Rough figures, taken from calculations and perturbed at random.

For a system consisting of Ca solute in Pt at 850 K, the approximate DFT-r2SCAN free energy of grain boundary segregation is about -0.6 eV.
Property: 3D migration barrier; system: Ni diffusing interstitially in corundum aluminium oxide (2+ charge state, unpaired electrons: 2) (remark: By the program's test, r2SCAN's top is a crossing of two electronic states, and not a smooth saddle); approximate DFT-r2SCAN value: 3.4 eV.
In the case of a pair made of substitutional Lu on the Hf site and substitutional Ba on the Hf site (LuHf–BaHf) in monoclinic hafnium dioxide (remark: the host may rearrange around Ba_Hf–Lu_Hf(-1); the host may rearrange around Ba_Hf(0)), the association energy for Ba_Hf⁰ + Lu_Hf⁻ -> (Ba_Hf-Lu_Hf)⁻ (> 0 is attractive) from approximate PBE0 is 0.13 eV.
For a pair made of the O self-interstitial and substitutional Ta on the Hf site (O_i–Ta_Hf) in ordered Hf0.5Zr0.5O2 (No. 7, ordered alloy phase) (remark: the host may rearrange around Ta_Hf–O_i(0)), approximate DFT-HSE06 gives the metastable trap depth E_c − E_t (0/-) as 4.13 eV.
The approximate DFT-HSE06 data give the association energy for neutral pair from neutral constituents (> 0 is attractive) for a pair made of a Li interstitial and substitutional Zn on the Ga site (Li_i–Zn_Ga) in zinc-blende gallium(III) arsenide as about 1.59 eV.
Entry for F_i at the In0.25Ga0.75N/GaN(0001) heterointerface (at a coverage of 2.85 × 10¹⁴ atoms cm⁻²): approximate DFT-HSE06 E_seg (relative to bulk GaN) = about -0.6 eV.
The predicted shift in band alignment of Al0.25Ga0.75As with respect to GaAs for B in place of Al or Ga at the interface of Al0.25Ga0.75As on GaAs(001) (1.56×10¹⁴ per cm²), using approximate DFT-HSE06, is about 0.0 eV.
